Estimated by a model fitted to DFT

Compound  Theory  Separation work [J/m²]
trigonal Se(101̄0) on an orthorhombic CsO(011) substrate  ML-estimated r²SCAN+rVV10  0.4